Learned estimates of DFT results for known or invented materials (not simulated directly)

We ran ML-DFT-r2SCAN on Ca₂SbAsPt₂ (P1) and found that its total infrared intensity is 1278 km/mol.